ML-r2SCAN gives the GaPtRu₄ (110) surface [P4/mcc] a surface energy of 2.23 J/m^2.

ML-r2SCAN predicts that Fe₁₃Ga₉ [C2/m] has a plasma energy of 3.75 eV.

ML-HSE06 gives the Ba₂HfSe₄ (001) surface [P2₁/m] (from the bulk band edges) a valence band maximum below the vacuum level of 4.69 eV.

an ML model of a learned potential gives amorphous Ge₄₅Se₅₅ a density of 4.56 g/cm³.

ML-r2SCAN predicts that IrO2 on InAlAs2(001) has a γ_int of -3.69 J/m^2.

ML-r2SCAN predicts that an amorphous SiO₂/HfO₂ gate stack with 3.6×10¹⁴ cations/cm² in its 50% Gd–50% In oxide dipole layer (remark: a learned potential made the glass; this method failed a lab check; the HfO2 is largely crystalline) has a ΔV_T of -0.289 V.

ML-r2SCAN+rVV10 predicts that Cu₄O₄Ti [Cmmm] has a predicted VBM–CBM gap of 0.81 eV.

ML-r2SCAN+rVV10 gives amorphous Sb69Hf16Bi15 oxide (remark: a learned potential made the glass) an elastic modulus of 80 GPa.

ML-r2SCAN predicts that the CuIr₄O₁₈Sr₅ (011̄) surface [P1] has a surface energy of 0.62 J/m^2.

ML-r2SCAN predicts that HfSe₂Si₆TaZr₂ [Cm] has a bulk elastic modulus of 112 GPa.

ML-r2SCAN+rVV10 gives CsNaLaCl5 [C2/c] an electron effective mass m* of 14.0 m_e.

ML-r2SCAN+rVV10 predicts that Cl₆K₂LiTl [R3] has a formation enthalpy of -1.73 eV per atom.

ML-r2SCAN+rVV10 predicts that amorphous Al₆₃N₃₇ (density 3.317 g/cm³) (remark: a learned potential made the glass) has an elastic modulus of 343 GPa.

ML-r2SCAN+rVV10 with HSE06 band edges predicts that the Al (111)/BaSrTi₂O₆ (100) [perovskite (110)] interface (remark: this method failed a lab check) has a Schottky barrier Φ_n of 0.10 eV.

ML-r2SCAN+rVV10 predicts that Br₆Fr₄I₁₂K₂Pu₃ [F222] has an electron effective mass m* of 14.3 m_e.

ML-r2SCAN predicts that AlGePdPtTi [P1] has an electron-phonon resistivity at 300 K of 73 μΩ cm.

ML-r2SCAN+rVV10 gives amorphous Lu₀.₅₃Al₀.₄₇O₀.₃₅₈N₀.₇₆₁ (remark: a learned potential made the glass) a density of 7.08 g/cm³.

ML-r2SCAN predicts that the (21-31) surface of CaPd2Au3 [P6/mmm] has a workfunction of 4.43 eV.

ML-r2SCAN+rVV10 predicts that the ZrSi₂ (001)–Cu (111) interface (remark: this method failed a lab check) has a W_sep of 2.92 J/m^2.

ML-r2SCAN+rVV10 with HSE06 band edges gives AgCuS (001)/BaGeO₃ (001) a valence-band offset (AgCuS minus BaGeO₃) of 3.07 eV.

ML-r2SCAN gives Hf₂La₄O₇Se₃ [I4₁/amd] a shear modulus of 51 GPa.

ML-r2SCAN+rVV10 predicts that MgP₂Sb₂Si₂Zn [I4̄] has a predicted VBM–CBM gap of 1.07 eV.

ML-HSE06 gives the O₈Si₃Zn₂ (311̄) surface [C2/m] (from the bulk band edges) a valence band maximum below the vacuum level of 8.49 eV.

ML-r2SCAN+rVV10 predicts that the (110) surface of NaHg2ScTe4 [I-42m] has a surface energy of 0.29 J/m^2.

ML-HSE06 + SOC gives the InₓGa₁₋ₓSb (x = 0.625)–InₓGa₁₋ₓSb (x = 0.3125) heterointerface on a (001) In₀.₃₁₂₅Ga₀.₆₈₇₅Sb substrate (remark: this method failed a lab check) a conduction-band offset (In₀.₃₁₂₅Ga₀.₆₈₇₅Sb minus In₀.₆₂₅Ga₀.₃₇₅Sb) of 0.02 eV.

ML-r2SCAN+rVV10 with HSE06 band edges gives the NdSe (100)/KNdTe₂ (0001) interface, fit 2 (remark: this method failed a lab check; 4f levels left out) a Schottky barrier Φ_n of 1.16 eV.

ML-r2SCAN+rVV10 with HSE06 band edges gives the corundum-structured In₂O₃ (0001)–NiAl (110) interface a Schottky barrier Φ_n of -0.61 eV.

ML-DD-RSH-CAM gives a Fe-on-Sn substitution (Fe_{Sn}) in Mg₂P₄SiSn [I4̄] (remark: further charges may be stable) an acceptor ionization energy (1−/0) of 0.61 eV.

ML-r2SCAN+rVV10 gives Rb3Zr2ScI10 [P3] an electron effective mass m* of 5.1 m_e.

ML-r2SCAN with HSE06 band edges predicts that Mo₂N in contact with Ge (111) (remark: this method failed a lab check) has a Schottky barrier Φ_n of 0.65 eV.

ML-r2SCAN+rVV10 predicts that amorphous 42Ga₂O₃·33Bi₂O₃·25In₂O₃ (remark: a learned potential made the glass) has a formation energy of -1.73 eV per atom.

ML-PBEsol + SOC predicts that A15 Nb₃Te has an electron-phonon resistivity at 300 K of 31.8 μΩ cm.